Estimates, from a fitted model

Columns: ML-estimated Poisson's ratio; ML-estimated highest phonon frequency [THz]; ML-estimated characteristic Debye temperature [K]; ML-estimated thermal conductivity [W/(m K)]
VGe2 [P6/mmm] = 0.18, 8.7, 489, 10
Ti3Si0.7Ge0.3C2 = 0.20, 20, 753, 34
MnGdNaS4 = 0.30, 12, 256, 1.4
Gd2TiHf3O11 = 0.29, 24, 447, 1.7
VGa0.2517Al0.7552 = 0.25, 12, 534, 9
SnHgAg2Te4 = 0.36, 5.5, 148, 0.80
CaSiZn [P63/mmc] = 0.19, 9.8, 401, 4.0
Ti2Ta8C9N = 0.22, 23, 594, 25